ML estimates for known or invented materials (not first-principles results).

Os(0001)/BaSO$_4$(001) interface
functional: ML-r2SCAN+rVV10 with HSE06 band edges
Schottky barrier height for electrons: 4.3 eV